Surrogate-model predictions (not simulated directly):

| crystal | method | remark | formation energy [eV/atom] |
|---|---|---|---|
| non-crystalline In<sub>2</sub>O<sub>3</sub>-Ga<sub>2</sub>O<sub>3</sub>-HfO<sub>2</sub>-ZnO (33.8 mol% HfO<sub>2</sub>, 17.7 mol% Ga<sub>2</sub>O<sub>3</sub> and 12.3 mol% ZnO, balance In<sub>2</sub>O<sub>3</sub>) | ML-r²SCAN+rVV10 | a learned potential made the glass | -2.29 |